formula  space group  method  mean electron mass [electron masses]
Tl₅IBr₈  No. 82  ML-r²SCAN+rVV10  2.8
Tl₃Sc₂SbTe₆  No. 12  ML-r²SCAN+rVV10  0.34